Estimates for ideal, clean interfaces

[estimated r²SCAN+rVV10] P4132 Mo3Al2C(100) on Pm-3n V3Sb(100): ideal work of separation = 4.7 J/m2
[estimated r²SCAN+rVV10] Ta2Se(001) grown on silver aluminum selenide (103) (remark: this method failed a lab check: work of separation): ideal work of separation = 0.3 J/m2
[estimated r²SCAN+rVV10] neodymium oxyselenide (01-11) grown on barium bromide (101): ideal work of separation = 0.5 J/m2
[estimated r²SCAN+rVV10] I4/mmm MoSi2(101) on I-42d AgInSe2(110) (remark: this method failed a lab check: work of separation): ideal work of separation = 1.4 J/m2
[estimated r²SCAN+rVV10] lead(001) coating on orthorhombic perovskite-structured sodium tantalate (010) (remark: this method failed a lab check: a work of adhesion's change between two substrates): ideal work of separation = 0.4 J/m2
[estimated r²SCAN+rVV10] ruthenium(0001) coating on FeSi-structured cobalt monosilicide (001) (remark: this method has passed no lab check, and failed one on pairs that react): ideal work of separation = 4.4 J/m2
[estimated r²SCAN+rVV10] I4/mmm TiGa3(001) on R-3m Sb(0001): ideal work of separation = 1.3 J/m2
[estimated r²SCAN+rVV10] calcium pyrotantalate (110) grown on Sr3BiN(110): ideal work of separation = 1 J/m2